Na (110)/rock salt-structured ZrN (110) interface by ML-r²SCAN+rVV10 (remark: this method failed a lab check) => work of separation 1.48 J/m^2
film of Ta2Se3 (10-1) on Sc2O3 (110) by ML-r²SCAN+rVV10 with HSE06 band edges (remark: this method failed a lab check) => E_c − E_F at the interface 2.56 eV
monoclinic BiO9Sb3 [P21/m, #11], Sb-site Ni (NiSb) by ML-r²SCAN with HSE06 band edges (remark: further charges may be stable) => (0/−) defect level above the top of the valence band 1.08 eV
AlSb0.3125As0.6875/In0.4375Ga0.5625As0.5625P0.4375 heterojunction (substrate: AlP0.625Sb0.375(001)) by ML-HSE06+SOC (remark: this method failed a lab check) => valence band offset E_v(AlAs0.6875Sb0.3125) − E_v(In0.4375Ga0.5625As0.5625P0.4375) 0.11 eV
GaAl3N4 [R3m], interstitial Al, in the growth that favours it most by ML-r²SCAN with HSE06 band edges (remark: further charges may be stable) => formation energy for E_F in the middle of the band gap 6.94 eV
tetragonal zirconium nickel germanide (Zr2Ni9Ge) [P4/mmm, #123] by ML-r²SCAN => free-carrier plasma frequency 2.03 eV
hexagonal dysprosium palladium antimonide (Dy5PdSb3) [P63/mcm, #193] by ML-r²SCAN+rVV10 (remark: 4f levels left out) => estimated E_gap 0.00 eV
ThCuIn [P4/ncc] by ML-r²SCAN => room-temperature resistivity 51 μΩ·cm
amorphous 32.5Nb2O5–30.1Ga2O3–37.4ZrO2 (mol%) by ML-r²SCAN with HSE06's shift (remark: a learned potential made the glass; this method failed a lab check) => estimated Tauc gap 4.40 eV
tetragonal strontium yttrium iron oxide (Sr5Y8Fe4O21) [I4/m, #87], (110) face by ML-r²SCAN+U => ionization energy 2.91 eV
a-SiO2/(Sc,Gd)O_x/a-HfO2 (Sc:Gd = 75:25 in the interlayer) by ML-r²SCAN (remark: a learned potential made the glass; this method failed a lab check; the HfO2 is largely crystalline) => threshold voltage shift -0.209 V
trigonal lanthanum zirconium nickel silicide (LaZrNi2Si2) [P-3m1, #164] by ML-r²SCAN => formation energy -0.84 eV per atom
hexagonal C [P63/mmc, #194], dilute Si dopant by ML-r²SCAN+rVV10 => ΔH_sol (elemental solute reference) 4.62 eV
cubic zinc tantalum oxide (Zn2Ta2O7) [Fd-3m, #227] by ML-GW (G0W0 from r²SCAN) => estimated E_gap 4.31 eV
ML α-In2Se3 (octahedral In down)/Mo (111) interface by ML-r²SCAN+rVV10 with HSE06 band edges (remark: this method failed a lab check) => E_c − E_F at the interface -0.11 eV
TiS3 (10-1) grown on AlN (10-10), coincidence cell 4 by ML-r²SCAN+rVV10 (remark: this method failed a lab check) => work of separation 0.83 J/m^2
cubic Mg [Fd-3m, #227], dilute Hf dopant by ML-r²SCAN => ΔH_sol (elemental solute reference) 0.88 eV
Sr (001)/FeB-structured TiB (210) interface by ML-r²SCAN+rVV10 (remark: this method failed a lab check) => work of separation 1.62 J/m^2
trigonal CuLa15Rh7Sr21Zn2 [P3m1, #156] by ML-r²SCAN => room-temperature resistivity 130 μΩ·cm
orthorhombic intermetallic HfNi2Pt [Cmcm, #63], neutral Ni vacancy defect (VNi), Ni-rich by ML-r²SCAN => defect formation enthalpy ΔH_f 1.46 eV
C9H16CuN2O7 [P-1] by ML-r²SCAN+rVV10 => hole effective mass 20.2 m_e
ullmannite-type BiIrS, S-site F (FS), in the growth that favours it most by ML-r²SCAN with HSE06 band edges (remark: further charges may be stable) => formation energy for E_F in the middle of the band gap 1.99 eV
amorphous 94.2HfO2–5.8P2O5 (mol%) by ML-r²SCAN+rVV10 (remark: a learned potential made the glass) => density 8.57 g/cc
monoclinic cesium silver thorium sulfide (Cs2Ag2ThS4) [C2/m, #12] by ML-r²SCAN+rVV10 => hole effective mass 1.22 m_e
tetragonal Be3Fe4Pd5TaW [I4/mmm, #139] by ML-r²SCAN => estimated E_gap 0.00 eV
Ta4In2C [P63/mcm] by ML-r²SCAN => modulus of rigidity (G) 90 GPa
CaO (100) grown on KHoS2 (10-14) by ML-r²SCAN+rVV10 with HSE06 band edges (remark: 4f levels left out) => valence band offset E_v(CaO) − E_v(KHoS2) -1.02 eV
Zn3MoO6 [P1] by ML-r²SCAN (remark: without LO-TO splitting) => highest optical phonon frequency at Γ 868 1/cm
trigonal silver nickel aluminum fluoride (AgNiAlF6) [P-31c, #163] by ML-r²SCAN+U => hole effective mass 8.9 m_e
amorphous B47Si43Mg10 oxide by ML-r²SCAN+rVV10 (remark: a learned potential made the glass) => formation energy per atom -2.76 eV per atom
monoclinic intermetallic Ce2NiRu [P21/c, #14] by ML-r²SCAN => estimated E_gap 0.00 eV
monoclinic Ca5FO9Y3 [Cm, #8], Ca vacancy migration, ion charge: 2, path: the easiest by ML-r²SCAN on a learned potential's paths => E_m 1.07 eV